Machine-learning estimates, not calculations

{"formula": "4H-SiC", "case": "nitrogen replacing a silicon atom paired with a Be_i interstitial", "xc": "surrogate HSE06", "binding energy in the neutral charge state [eV]": 2.34}
{"formula": "monoclinic HfO2", "sg": "P21/c", "case": "nearest-neighbor pair of Re in place of one Hf atom and a C_Hf substitution", "xc": "estimated HSE06", "remark": "shallow levels aren't counted", "+1/0 level relative to the VBM [eV]": 3.77}
{"formula": "α-Al2O3", "sg": "R-3c", "case": "complex of Be substituting for Al and F occupying one O site at nearest-neighbour separation", "xc": "ML-HSE06", "binding energy when E_F lies at mid-gap [eV]": 1.02}
{"formula": "low quartz (SiO2)", "case": "Mg on Si's site next to interstitial Si", "xc": "ML-HSE06", "binding energy associated with Mg_Si(0) + Si_i(+2) → Mg_Si–Si_i(+2) [eV]": 4.5}